These calculated values have been blurred a little, so none is exact.

For a system consisting of a hydrogen interstitial neighboring a hydrogen interstitial in fluorite CaF2, the approximate HSE06 hybrid DFT E_CBM - E(0/−2) is 1.5 eV.
For the segregation energy from bulk Si of As in place of Ge or Si at the interface of Si on Si0.75Ge0.25(001) (1.66×10¹⁴ per cm²) (remark: the alloy is an ordered stand-in), approximate r2SCAN meta-GGA yields about -0.02 eV.
Approximate HSE06 hybrid DFT puts the 3D migration barrier for vacancy-assisted diffusion of substitutional magnesium on indium sites in bixbyite In2O3 (-4 charge state) (remark: The guest and the vacancy have formal charges of one sign, so they may repel, and be kept together only by the definition) at 1.9 eV.
The approximate HSE06 with spin–orbit coupling functional places the segregation energy relative to the bulk for Al for Ge in plane 1 (site 3, with 2 Ti, 1 Ge and 2 Si as neighbours) at a contact of amorphous Ti0.33(Si,Ge)0.67 on Si0.5Ge0.5, sample 3 at about -0.81 eV.
System: Si3N4(10-10) [P63/m] with a PbBrF(001) [P4/nmm] overlayer; functional: approximate r2SCAN+rVV10 with HSE06 band edges; valence band step from Si3N4 to PbBrF: -1.24 eV.
For interstitial Cl at the Ge/Si(110) interface (1.59 x 10^14 cm^-2) (remark: another sort of site lies lower), we find the approximate r2SCAN meta-GGA segregation energy from bulk Ge to be 0.0 eV.
